{"formula": "P63/mmc Hf(0001) on Pnma BiCuS2(001)", "xc": "ML-r2SCAN+rVV10 with HSE06 band edges", "remark": "this method failed a lab check", "hole barrier [eV]": 1.02}
{"formula": "TbPtIn", "sg": "P-62m", "xc": "ML-r2SCAN meta-GGA", "Debye temperature [K]": 207}
{"formula": "Sn2CaS5", "sg": "Pmmn", "xc": "ML-r2SCAN+rVV10", "cohesive energy with spin-orbit coupling [eV/atom]": 3.92}
{"formula": "W9BaSr2", "sg": "R-3m", "xc": "ML-r2SCAN meta-GGA", "interband ε2 (1.5 eV)": 27.0}